Calculated results with some random noise added

## wurtzite gallium mononitride, C–In complex (C_Ga–In_Ga)
approximate DFT-HSE06 results
pair binding energy (C_Ga•• + In_Ga× ⇌ (C_Ga-In_Ga)••, positive means attraction): 0.66 eV

## m-hafnium(IV) oxide, N–Sc complex (N_O–Sc_Hf)
approximate DFT-HSE06 results
pair binding energy (N_O′ + Sc_Hf′ ⇌ (N_O-Sc_Hf)′′, positive means attraction): -0.3 eV